# Estimates from a network trained on simulations for real and hypothetical materials

Calculations on amorphous Sb20Ge7Te32S41 with ML-r2SCAN+rVV10 (remark: a learned potential made the glass) yield an elastic modulus of 19.3 GPa.

Calculations on Ga vacancy migration in Be3Ga8As9P (space group #4) (ion charge: 3, path: the easiest) with ML-r2SCAN on a learned potential's paths yield a diffusion barrier of 1.85 eV.

Calculations on the (100) surface plane of Na2IrH5 (space group #62) (from the bulk band edges) with ML-HSE yield a VBM depth below vacuum of 5.24 eV.

With ML-r2SCAN+U, we obtain for RhSb3(PO4)6 (space group R3) (remark: without LO-TO splitting) a highest-frequency Γ mode without LO–TO splitting of 1266 cm^-1.

Calculations on V (110) on a NaF (110) (rock salt type) substrate with ML-r2SCAN+rVV10 with HSE06 band edges yield an n-type SBH of 1.80 eV.

With ML-r²SCAN, we obtain for crystalline TiAlN2 on amorphous HfSiO4 (remark: a learned potential made the glass; this method failed a lab check) a metal gate effective work function of 3.70 eV.

With ML-r²SCAN, we obtain for eta-Hf4Ni2O a formation energy from the elements of -1.12 eV per atom.

With ML-r²SCAN, we obtain for the amorphous HfO2–crystalline Hf3TaN4 interface (remark: a learned potential made the glass) a work of adhesion Wad for rigid separation of 1.42 J/m^2.

With ML-HSE06+SOC, we obtain for the interface of GaAs with Al0.25Ga0.75As0.625Sb0.375, (001) orientation, at the in-plane lattice constant of In0.125Ga0.875P (remark: this method failed a lab check) a CBM of the second layer relative to the first layer of -0.05 eV.

Calculations on a film of fcc Cu (110) on low-BaSi2O5 (100) with ML-r2SCAN+rVV10 (remark: this method failed a lab check) yield an interface separation energy of 0.59 J/m^2.

With ML-r2SCAN+rVV10, we obtain for melt-quenched amorphous InSeS (atomic ratio In:Se:S = 6:62:32) (remark: a learned potential made the glass) a formation energy E_f of 0.03 eV per atom.

Calculations on a Si vacancy in STAS (Sr3Al3TaSi2O14) with ML-r2SCAN with HSE06 band edges (remark: further charges may be stable) yield a (1-/0) level relative to the valence band maximum of 2.61 eV.

With ML-r²SCAN, we obtain for the (01-12) surface plane of AgSc2Te4 (space group #166) a vacuum work function of 5.39 eV.

With an ML model of an optimally tuned hybrid with spin-orbit coupling, we obtain for NaCaSReO8 (space group #82) a predicted band gap of 6.27 eV.

With ML-r2SCAN on a learned potential's paths, we obtain for Se vacancy migration in Ca2NbSe (space group #194) (path: the easiest) a diffusion barrier of 1.91 eV.

Calculations on Co2Ni3Pt (space group #166) with ML-r²SCAN yield a predicted band gap of 0.00 eV.

With ML-PBEsol+U, we obtain for IrMo2O8 (space group #2) an εs of 14.4.

Calculations on TiAl (101) on a Ta2O5 (100) (B-type pentoxide type) substrate with ML-r2SCAN+rVV10 with HSE06 band edges yield an n-type SBH of 0.71 eV.

Calculations on Bi3Te11Se (space group #174) with ML-rev-vdW-DF2 yield a predicted band gap of 0.00 eV.

Calculations on Si3Sn2GeTe6 (space group #8) (at 300 K) with ML-r2SCAN+rVV10 yield a κ_lat without phonon-isotope scattering of 1.48 W/(m K).

With ML-r2SCAN with HSE06's shift, we obtain for amorphous Al87La13 oxynitride with 32% N (remark: a learned potential made the glass; this method failed a lab check) a predicted optical band gap Eg from the Tauc plot of 4.71 eV.

Calculations on BaCaMg2Te2S8 (space group #2) (at 300 K) with ML-r2SCAN+rVV10 yield a κ_lat without phonon-isotope scattering of 1.01 W/(m K).

With ML-r2SCAN+U, we obtain for ScMoF6 (space group #225) a predicted band gap of 4.22 eV.

With ML-r²SCAN, we obtain for Zr3Co4Bi4 (space group #121) (remark: without LO-TO splitting) a highest-frequency Γ mode without LO–TO splitting of 243 cm^-1.

Calculations on Mg on Li's site in Li3NbO4 (space group I-43m) with ML-r2SCAN with HSE06 band edges (remark: further charges may be stable) yield a (0/1+) level relative to the valence band maximum of 4.49 eV.

With ML-r2SCAN+rVV10, we obtain for NiAl (110) on a NaTaO3 (120) (orthorhombic perovskite type) substrate (remark: this method failed a lab check) a work of interfacial separation per unit area of 0.80 J/m^2.

Calculations on melt-quenched amorphous SnGeSiTe (atomic ratio Sn:Ge:Si:Te = 22:44:23:11) with ML-r2SCAN with HSE06's shift (remark: a learned potential made the glass; this method failed a lab check) yield a predicted optical band gap Eg from the Tauc plot of 0.36 eV.

With ML-r2SCAN+rVV10 with HSE06 band edges, we obtain for the NaCl-type TbN (100)/cubic AlAs (110) heterointerface (remark: 4f levels left out) a VBM of the film relative to the substrate of -0.22 eV.

Calculations on YIn2AlS6 (space group #15) with ML-r2SCAN+rVV10 (remark: without LO-TO splitting) yield a highest-frequency Γ mode without LO–TO splitting of 459 cm^-1.

With ML-r2SCAN+rVV10, we obtain for a film of tetragonal Ti5Te4 (110) on hexagonal Ru (10-10) (remark: this method failed a lab check) an interface separation energy of 2.68 J/m^2.

Calculations on the (013) surface plane of ZrV7GeB2 (space group #44) with ML-r²SCAN yield a vacuum work function of 3.95 eV.

With ML-r2SCAN+rVV10, we obtain for melt-quenched amorphous Si20.4Sr13.1Al5O61.5 (remark: a learned potential made the glass) a mass density (ρ) of 3.25 g/cc.